Machine-learning estimates, not calculations

monoclinic ordered Hf$_{0.5}$Zr$_{0.5}$O$_{2}$ [Pc], tungsten substitutional on zirconium paired with a nitrogen interstitial, ordered mixed crystal by ML-HSE06 (remark: shallow levels aren't counted) → (2-/3-) triple acceptor level above the valence band 5.09 eV
4H-silicon carbide [P6$_{3}$mc], beryllium substitutional on carbon paired with a fluorine substitutional on carbon by ML-predicted HSE06 (remark: shallow levels aren't counted) → (2+/+) double donor level above the valence band 0.26 eV